Estimates for ideal, clean interfaces

ML-estimated r²SCAN+rVV10 run on rhombohedral BaTiF6(01-12) covered by hexagonal Hf(10-11) (remark: this method failed a lab check: work of separation) finished: work of separation = 1.75 J/m²
ML-estimated r²SCAN+rVV10 run on cubic Si(110) covered by cubic LaPt2(110) (remark: this method failed a lab check: work of separation) finished: work of separation = 2.98 J/m²
ML-estimated r²SCAN+rVV10 run on tetragonal TiSb2(110) covered by cubic Co2MnSi(211) finished: work of separation = 2.65 J/m²
ML-estimated r²SCAN+rVV10 run on cubic TiC(100) covered by tetragonal MnIr(112) finished: work of separation = 3.03 J/m²
ML-estimated r²SCAN+rVV10 run on cubic ScAl3(111) covered by γ′-Cu3Al(001) finished: work of separation = 2.82 J/m²
ML-estimated r²SCAN+rVV10 run on tetragonal AlGaAs2(001) [zincblende (100)] covered by cubic VN(100) (remark: this method failed a lab check: work of separation) finished: work of separation = 1.13 J/m²
ML-estimated r²SCAN+rVV10 run on rhombohedral Sb2Te3(0001) covered by tetragonal TaO2(100) (remark: this method failed a lab check: work of separation) finished: work of separation = 0.25 J/m²
ML-estimated r²SCAN+rVV10 run on tetragonal AlGaAs2(001) [zincblende (100)] covered by tetragonal CuAl2(110) (remark: this method failed a lab check: work of separation) finished: work of separation = 1.27 J/m²
ML-estimated r²SCAN+rVV10 run on cubic LiBr(110) covered by A15 Nb3Te(100) (remark: this method failed a lab check: work of separation) finished: work of separation = 0.67 J/m²
ML-estimated r²SCAN+rVV10 run on Pm-3m ZrIr3(111) on Pnma Cr3C2(001) finished: work of separation = 4.85 J/m²
ML-estimated r²SCAN+rVV10 run on P21/c Pd7Se2(001) on Pnma CaSnO3(010) (remark: this method failed a lab check: work of separation) finished: work of separation = 1.63 J/m²
ML-estimated r²SCAN+rVV10 run on Pm-3n Nb3Ge(100) on P42/mnm RuO2(110) finished: work of separation = 4.34 J/m²
ML-estimated r²SCAN+rVV10 run on Fm-3m Co2MnAl(111) on C2/m Ni3Sn4(20-1) finished: work of separation = 3.52 J/m²
ML-estimated r²SCAN+rVV10 run on tetragonal ZnSnP2(110) covered by zinc-blende BeTe(110) finished: work of separation = 1.52 J/m²
ML-estimated r²SCAN+rVV10 run on Mo2B(101)/Al3Sc(111) interface (remark: this method has passed no lab check, and failed one on pairs that react) finished: work of separation = 3.6 J/m²
ML-estimated r²SCAN+rVV10 run on B27-TiB(101) covered by hexagonal Zn(0001) finished: work of separation = 3.2 J/m²
ML-estimated r²SCAN+rVV10 run on tetragonal LaCuOSe(100) covered by tetragonal WSi2(110) (remark: this method failed a lab check: work of separation) finished: work of separation = 1.41 J/m²
ML-estimated r²SCAN+rVV10 run on orthorhombic Ir3Si4(100) covered by monoclinic Ni3Sn4(20-1) finished: work of separation = 2.52 J/m²
ML-estimated r²SCAN+rVV10 run on tetragonal Ba3SiO5(112) covered by cubic YB12(110) (remark: this method failed a lab check: work of separation) finished: work of separation = 1.33 J/m²
ML-estimated r²SCAN+rVV10 run on P63/mmc Zn(10-10) on R-3c Al2O3(0001) (remark: this method failed a lab check: work of separation) finished: work of separation = 0.93 J/m²
ML-estimated r²SCAN+rVV10 run on cubic CuCl(100) covered by trigonal BaMg2As2(0001) finished: work of separation = 1.06 J/m²
ML-estimated r²SCAN+rVV10 run on rhombohedral Bi2Se3(0001) covered by AlB2-type YSi2(11-20) (remark: this method failed a lab check: work of separation) finished: work of separation = 0.6 J/m²
ML-estimated r²SCAN+rVV10 run on bcc Na(100) covered by tetragonal Ti4O5(100) finished: work of separation = 0.85 J/m²
ML-estimated r²SCAN+rVV10 run on Pnma SrTa2O6(100) on P21/c LaTaO4(100) finished: work of separation = 1.35 J/m²